α-Ga$_2$O$_3$(0001) covered by RhTe | ML-r2SCAN with HSE06 band edges (remark: this method failed a lab check) | electron injection barrier 2.25 eV
GaN(000$\bar{1}$) covered by Ti$_2$N | ML-r2SCAN with HSE06 band edges (remark: this method failed a lab check) | electron injection barrier 0.76 eV
GaN(000$\bar{1}$) covered by YSe | ML-r2SCAN with HSE06 band edges (remark: this method failed a lab check) | electron injection barrier 0.27 eV
diamond(110) covered by YH$_2$ | ML-r2SCAN with HSE06 band edges (remark: this method failed a lab check) | electron injection barrier 4.20 eV
Ga$_2$AsP(001) covered by TaCr$_2$ | ML-r2SCAN with HSE06 band edges (remark: this method failed a lab check) | electron injection barrier 1.00 eV
ScB2 on AlGaN2(10-10) | ML-r2SCAN with HSE06 band edges (remark: this method failed a lab check) | electron injection barrier 1.80 eV
diamond(001) covered by C$_{49}$-TiSi$_2$ | ML-r2SCAN with HSE06 band edges (remark: this method failed a lab check) | electron injection barrier 3.77 eV
ZnO(0001) covered by NbH$_2$ | ML-r2SCAN with HSE06 band edges (remark: this method failed a lab check) | electron injection barrier -0.15 eV
VNi2Ga on 6H-SiC(000-1) | ML-r2SCAN with HSE06 band edges (remark: this method failed a lab check) | electron injection barrier 1.06 eV
TiCu2Al on AlN(10-10) | ML-r2SCAN with HSE06 band edges (remark: this method failed a lab check) | electron injection barrier 2.51 eV
3C-SiC(001) covered by ScNi$_2$ | ML-r2SCAN with HSE06 band edges (remark: this method failed a lab check) | electron injection barrier 0.51 eV
AlGaN$_2$(10$\bar{1}$0) covered by NiSi | ML-r2SCAN with HSE06 band edges (remark: this method failed a lab check) | electron injection barrier 1.60 eV
3C-SiC(001) covered by TaRu | ML-r2SCAN with HSE06 band edges (remark: this method failed a lab check) | electron injection barrier 0.62 eV
AlGaAs$_2$(110) covered by Ru$_2$B$_3$ | ML-r2SCAN with HSE06 band edges (remark: this method failed a lab check) | electron injection barrier 0.70 eV
Cd$_2$SeTe(110) covered by Nb$_3$Au$_2$ | ML-r2SCAN with HSE06 band edges (remark: this method failed a lab check) | electron injection barrier -0.16 eV
SiGe(001) covered by HfAl$_3$ | ML-r2SCAN with HSE06 band edges (remark: this method failed a lab check) | electron injection barrier 0.49 eV
6H-SiC(0001) covered by Co$_2$Si | ML-r2SCAN with HSE06 band edges (remark: this method failed a lab check) | electron injection barrier 1.18 eV
YPt2 on AlN(10-10) | ML-r2SCAN with HSE06 band edges (remark: this method failed a lab check) | electron injection barrier 3.10 eV
3C-SiC(110) covered by ScPd | ML-r2SCAN with HSE06 band edges (remark: this method failed a lab check) | electron injection barrier 0.64 eV
Ge(001) covered by NiSb | ML-r2SCAN with HSE06 band edges (remark: this method failed a lab check) | electron injection barrier 0.63 eV
Si(001) covered by EuSi$_2$, with segregated Ir | ML-r2SCAN with HSE06 band edges (remark: this method failed a lab check) | electron injection barrier 0.53 eV
3C-SiC(110) covered by ScGe | ML-r2SCAN with HSE06 band edges (remark: this method failed a lab check) | electron injection barrier 0.54 eV
H-terminated diamond(001) covered by LaZn$_5$ | ML-r2SCAN with HSE06 band edges (remark: this method failed a lab check) | electron injection barrier 4.27 eV
SiGe(001) covered by YNi$_3$ | ML-r2SCAN with HSE06 band edges (remark: this method failed a lab check) | electron injection barrier 0.42 eV
Eu on O-terminated diamond(110) | ML-r2SCAN with HSE06 band edges (remark: this method failed a lab check) | electron injection barrier 3.13 eV
Ca5Au2 on diamond(001) | ML-r2SCAN with HSE06 band edges (remark: this method failed a lab check) | electron injection barrier 4.34 eV
H-terminated diamond(110) covered by HfN | ML-r2SCAN with HSE06 band edges (remark: this method failed a lab check) | electron injection barrier 4.63 eV
GaN(0001) covered by ZrIr$_3$ | ML-r2SCAN with HSE06 band edges (remark: this method failed a lab check) | electron injection barrier 1.29 eV
CdSe(0001) covered by Ti$_3$Cu$_4$ | ML-r2SCAN with HSE06 band edges (remark: this method failed a lab check) | electron injection barrier -0.46 eV
AlGaN$_2$(10$\bar{1}$0) covered by CaAu$_5$ | ML-r2SCAN with HSE06 band edges (remark: this method failed a lab check) | electron injection barrier 1.90 eV
β-Ga$_2$O$_3$(100) covered by MgAu | ML-r2SCAN with HSE06 band edges (remark: this method failed a lab check) | electron injection barrier 0.14 eV